Estimated by a model fitted to DFT

ML-HSE06 gives the La-vacancy pair ($\mathrm{La_{Zr}}$–$\mathrm{V_{Zr}}$) in monoclinic ZrO$_{2}$ a pair binding energy (positive if bound) for ($\mathrm{La_{Zr}}$–$\mathrm{V_{Zr}}$)[5-] from $\mathrm{La_{Zr}}$[-] + $\mathrm{V_{Zr}}$[4-] of -0.16 eV. surrogate HSE06 gives the Li-P pair ($\mathrm{Li_{Al}}$–$\mathrm{P_{Al}}$) in θ-Al$_{2}$O$_{3}$ a pair binding energy (positive if bound) for ($\mathrm{Li_{Al}}$–$\mathrm{P_{Al}}$)[2-] from $\mathrm{Li_{Al}}$[2-] + $\mathrm{P_{Al}}$[0] of 0.38 eV. ML-estimated HSE06 gives the Mg-Zn pair ($\mathrm{Mg_{Si}}$–$\mathrm{Zn_{C}}$) in 4H-SiC a pair binding energy (positive if bound) for Fermi level in the middle of the gap of 0.89 eV. ML-HSE06 predicts that the H-Mn pair ($\mathrm{H_{i}}$–$\mathrm{Mn_{i}}$) in Si-I has a pair binding energy (positive if bound) for ($\mathrm{H_{i}}$–$\mathrm{Mn_{i}}$)[0] from $\mathrm{H_{i}}$[-] + $\mathrm{Mn_{i}}$[+] of 1.9 eV. ML-estimated HSE06 predicts that the Zn-Co pair ($\mathrm{Zn_{Ga}}$–$\mathrm{Co_{i}}$) in beta-Ga$_{2}$O$_{3}$ (No. 12) has a pair binding energy (positive if bound) for Fermi level at the conduction band minimum of 0.68 eV. estimated HSE06 gives Sn on Ge's site next to Y on Ge's site in alpha-quartz GeO2 (P3121) a pair binding energy (positive if bound) for ($\mathrm{Sn_{Ge}}$–$\mathrm{Y_{Ge}}$)[0] from $\mathrm{Sn_{Ge}}$[0] + $\mathrm{Y_{Ge}}$[0] of 0.2 eV. surrogate HSE06 gives the Nb-O pair ($\mathrm{Nb_{B}}$–$\mathrm{O_{i}}$) in cubic BAs (No. 216) a pair binding energy (positive if bound) for ($\mathrm{Nb_{B}}$–$\mathrm{O_{i}}$)[2+] from $\mathrm{Nb_{B}}$[2+] + $\mathrm{O_{i}}$[0] of 0.46 eV. ML-HSE06 predicts that the vacancy-Fe pair ($\mathrm{V_{Ge}}$–$\mathrm{Fe_{i}}$) in diamond-cubic Ge (No. 227) has a pair binding energy (positive if bound) for Fermi level in the middle of the gap of 1.79 eV. ML-HSE06 predicts that the F-Ni pair ($\mathrm{F_{O}}$–$\mathrm{Ni_{i}}$) in baddeleyite-type HfO$_{2}$ has a pair binding energy (positive if bound) for neutral defects of 0.76 eV. surrogate HSE06 predicts that the vacancy-Be pair ($\mathrm{V_{Zr}}$–$\mathrm{Be_{i}}$) in ordered Hf$_{0.5}$Zr$_{0.5}$O$_{2}$ (No. 7) (compositionally ordered alloy) has a pair binding energy (positive if bound) for Fermi level at the host's own trapped hole's level of 1.82 eV. surrogate HSE06 gives the La-Na pair ($\mathrm{La_{Ga}}$–$\mathrm{Na_{Zn}}$) in InGaZnO$_{4}$ (No. 10) (compositionally ordered alloy) a pair binding energy (positive if bound) for neutral defects of 0.36 eV. ML-estimated HSE06 gives the F-S pair ($\mathrm{F_{O}}$–$\mathrm{S_{O}}$) in wurtzite BeO a pair binding energy (positive if bound) for neutral defects of 0.58 eV. ML-HSE06 gives the Re-N pair ($\mathrm{Re_{Al}}$–$\mathrm{N_{i}}$) in w-AlN a pair binding energy (positive if bound) for neutral defects of 2.89 eV. estimated HSE06 predicts that the Al-Sr pair ($\mathrm{Al_{Si}}$–$\mathrm{Sr_{Si}}$) in β-Si$_{3}$N$_{4}$ has a pair binding energy (positive if bound) for neutral defects of 0.93 eV. estimated HSE06 predicts that the N-Cr pair ($\mathrm{N_{O}}$–$\mathrm{Cr_{i}}$) in A-type La$_{2}$O$_{3}$ has a pair binding energy (positive if bound) for ($\mathrm{N_{O}}$–$\mathrm{Cr_{i}}$)[2-] from $\mathrm{N_{O}}$[-] + $\mathrm{Cr_{i}}$[-] of 0.21 eV. estimated HSE06 predicts that the Sc-vacancy pair ($\mathrm{Sc_{Sn}}$–$\mathrm{V_{Sn}}$) in tetragonal rutile SnO$_{2}$ has a pair binding energy (positive if bound) for Fermi level in the middle of the gap of 0.99 eV. ML-estimated HSE06 predicts that Cu on Si's site next to Y on Si's site in α-quartz SiO2 (P3221) has a pair binding energy (positive if bound) for ($\mathrm{Cu_{Si}}$–$\mathrm{Y_{Si}}$)[+] from $\mathrm{Cu_{Si}}$[0] + $\mathrm{Y_{Si}}$[+] of 2.23 eV. surrogate HSE06 gives N on O's site next to interstitial Mn in wurtzite ZnO (P63mc) a pair binding energy (positive if bound) for Fermi level at the conduction band minimum of 0.75 eV. surrogate HSE06 predicts that the Ba-Na pair ($\mathrm{Ba_{Ce}}$–$\mathrm{Na_{Ce}}$) in ceria (CeO$_{2}$) has a pair binding energy (positive if bound) for Fermi level in the middle of the gap of -0.29 eV. ML-predicted HSE06 gives the O-Ga pair ($\mathrm{O_{N}}$–$\mathrm{Ga_{i}}$) in wurtzite GaN (No. 186) a pair binding energy (positive if bound) for Fermi level in the middle of the gap of -1.09 eV. estimated HSE06 gives Sb on C's site next to Sn on C's site in C (Fd-3m) a pair binding energy (positive if bound) for ($\mathrm{Sb_{C}}$–$\mathrm{Sn_{C}}$)[2+] from $\mathrm{Sb_{C}}$[+] + $\mathrm{Sn_{C}}$[0] + h⁺ of -3.04 eV. ML-predicted HSE06 gives the complex formed by Na replacing La and interstitial vanadium in rhombohedral perovskite LaAlO$_{3}$ a pair binding energy (positive if bound) for ($\mathrm{Na_{La}}$–$\mathrm{vanadium_{i}}$)[0] from $\mathrm{Na_{La}}$[2-] + $\mathrm{vanadium_{i}}$[2+] of 1.48 eV. ML-HSE06 predicts that the La-vacancy pair ($\mathrm{La_{Cu}}$–$\mathrm{V_{O}}$) in Cu$_{2}$O (No. 224) has a pair binding energy (positive if bound) for ($\mathrm{La_{Cu}}$–$\mathrm{V_{O}}$)[2+] from $\mathrm{La_{Cu}}$[2+] + $\mathrm{V_{O}}$[0] of 0.48 eV. ML-estimated HSE06 gives the Mg-Cl pair ($\mathrm{Mg_{Ga}}$–$\mathrm{Cl_{i}}$) in zinc blende GaAs (No. 216) a pair binding energy (positive if bound) for ($\mathrm{Mg_{Ga}}$–$\mathrm{Cl_{i}}$)[0] from $\mathrm{Mg_{Ga}}$[-] + $\mathrm{Cl_{i}}$[+] of 0.77 eV.